{"compound": "Y4Si8Ir2Pd3Pt3", "space_group": "P-4m2", "method": "ML-r2SCAN meta-GGA", "shear modulus [GPa]": 61}
{"compound": "Hg9Bi14GeS32", "space_group": "C2/m", "method": "ML-r2SCAN meta-GGA", "shear modulus [GPa]": 16.6}
{"compound": "YMnS3", "space_group": "P21/m", "method": "ML-r2SCAN+rVV10", "shear modulus [GPa]": 34.4}
{"compound": "Y21Zn6Br7O33", "space_group": "Cmm2", "method": "ML-r2SCAN meta-GGA", "shear modulus [GPa]": 40.1}
{"compound": "Mg3Cd2Hg5S10", "space_group": "Pmc21", "method": "ML-r2SCAN meta-GGA", "shear modulus [GPa]": 16.4}
{"compound": "TbCuGe", "space_group": "P63mc", "method": "ML-r2SCAN meta-GGA", "shear modulus [GPa]": 62}
{"compound": "Ta2Ru3Os3Pd4", "space_group": "Amm2", "method": "ML-r2SCAN meta-GGA", "shear modulus [GPa]": 126}
{"compound": "YAgUS4", "space_group": "P4/mmm", "method": "ML-r2SCAN meta-GGA", "shear modulus [GPa]": 26.9}
{"compound": "KSb2AsS2", "space_group": "R-3m", "method": "ML-r2SCAN+rVV10", "shear modulus [GPa]": 21.9}
{"compound": "Nb3SnC", "space_group": "Cmcm", "method": "ML-r2SCAN meta-GGA", "shear modulus [GPa]": 78}
{"compound": "Mn3Sn3Pd3Ru2Rh", "space_group": "P-1", "method": "ML-r2SCAN meta-GGA", "shear modulus [GPa]": 56}
{"compound": "BaMgCr(PO4)2", "space_group": "P-1", "method": "ML-r2SCAN+U", "shear modulus [GPa]": 36.4}
{"compound": "Cr2Ni3", "space_group": "I4/mmm", "method": "ML-r2SCAN meta-GGA", "shear modulus [GPa]": 95}
{"compound": "HfPd2Zn2", "space_group": "C2/c", "method": "ML-r2SCAN meta-GGA", "shear modulus [GPa]": 42.3}
{"compound": "AlSnBi2", "space_group": "P-4m2", "method": "ML-r2SCAN+rVV10", "shear modulus [GPa]": 12.4}
{"compound": "La6GeS4", "space_group": "Cmcm", "method": "ML-r2SCAN+rVV10", "shear modulus [GPa]": 33.8}